orthorhombic YNiIrZn2 [Pmm2] by ML-r2SCAN meta-GGA (remark: probably metallic, and in good metals electrons carry most of the heat) -> minimum lattice thermal conductivity 0.709 W/mK
orthorhombic Nb2AlRh3 [Cmmm] by ML-r2SCAN meta-GGA (remark: probably metallic, and in good metals electrons carry most of the heat) -> minimum lattice thermal conductivity 1.10 W/mK
tetragonal Ir3Hf2Nb3 [P4/mmm] by ML-r2SCAN meta-GGA (remark: probably metallic, and in good metals electrons carry most of the heat) -> minimum lattice thermal conductivity 0.790 W/mK
cubic NbMn4Ga [F-43m] by ML-r2SCAN meta-GGA (remark: probably metallic, and in good metals electrons carry most of the heat) -> minimum lattice thermal conductivity 1.12 W/mK
cubic Sr21Ni8C12Sb7 [Fm-3m] by ML-r2SCAN meta-GGA (remark: probably metallic, and in good metals electrons carry most of the heat) -> minimum lattice thermal conductivity 0.629 W/mK
SbTh2N2 [I4/mmm] by ML-r2SCAN meta-GGA (remark: probably metallic, and in good metals electrons carry most of the heat) -> minimum lattice thermal conductivity 0.537 W/mK
SrCoGe2RuRh [P-3m1] by ML-r2SCAN meta-GGA (remark: probably metallic, and in good metals electrons carry most of the heat) -> minimum lattice thermal conductivity 0.85 W/mK
trigonal Fe2Co3Sn [P-3m1] by ML-r2SCAN meta-GGA (remark: probably metallic, and in good metals electrons carry most of the heat) -> minimum lattice thermal conductivity 1.28 W/mK
monoclinic Sc2B2Zn3 [C2/m] by ML-r2SCAN meta-GGA (remark: probably metallic, and in good metals electrons carry most of the heat) -> minimum lattice thermal conductivity 1.34 W/mK
Ti8CoAu3 [P4/mmm] by ML-r2SCAN meta-GGA (remark: probably metallic, and in good metals electrons carry most of the heat) -> minimum lattice thermal conductivity 0.91 W/mK
hexagonal Pr2Ba [P6_3/mmc] by ML-r2SCAN meta-GGA (remark: probably metallic, and in good metals electrons carry most of the heat) -> minimum lattice thermal conductivity 0.243 W/mK
Sr2Pt3Si4Sn [P-4m2] by ML-r2SCAN meta-GGA (remark: probably metallic, and in good metals electrons carry most of the heat) -> minimum lattice thermal conductivity 0.695 W/mK
tetragonal TaIr5Al4 [P4/mmm] by ML-r2SCAN meta-GGA (remark: probably metallic, and in good metals electrons carry most of the heat) -> minimum lattice thermal conductivity 1.14 W/mK
triclinic ReMn2O3(PO4)3 [P-1] by ML-r2SCAN meta-GGA -> minimum lattice thermal conductivity 1.17 W/mK
monoclinic Sc4Al2O [P2_1/m] by ML-r2SCAN meta-GGA (remark: probably metallic, and in good metals electrons carry most of the heat) -> minimum lattice thermal conductivity 1.03 W/mK
monoclinic Ta3(AsO4)4 [P2_1/c] by ML-r2SCAN+U -> minimum lattice thermal conductivity 0.88 W/mK
orthorhombic MgYNi2Hf4 [Amm2] by ML-r2SCAN meta-GGA (remark: probably metallic, and in good metals electrons carry most of the heat) -> minimum lattice thermal conductivity 0.626 W/mK
rhombohedral Ti2RuC2SN [R3m] by ML-r2SCAN meta-GGA (remark: probably metallic, and in good metals electrons carry most of the heat) -> minimum lattice thermal conductivity 1.79 W/mK
rhombohedral CrMoAu6 [R-3] by ML-r2SCAN+U (remark: probably metallic, and in good metals electrons carry most of the heat) -> minimum lattice thermal conductivity 0.550 W/mK
CaMnSiSnC [P-1] by ML-r2SCAN meta-GGA (remark: probably metallic, and in good metals electrons carry most of the heat) -> minimum lattice thermal conductivity 0.92 W/mK
FeAlRhIn [F-43m] by ML-r2SCAN meta-GGA (remark: probably metallic, and in good metals electrons carry most of the heat) -> minimum lattice thermal conductivity 0.96 W/mK
tetragonal Ba2Pd4ZnGa3 [P-4m2] by ML-r2SCAN meta-GGA (remark: probably metallic, and in good metals electrons carry most of the heat) -> minimum lattice thermal conductivity 0.462 W/mK
NbF3 [Pbcn] by ML-r2SCAN+U -> minimum lattice thermal conductivity 0.786 W/mK
tetragonal Zr3Cr4Pd8Pt9 [P-4m2] by ML-r2SCAN meta-GGA (remark: probably metallic, and in good metals electrons carry most of the heat) -> minimum lattice thermal conductivity 0.84 W/mK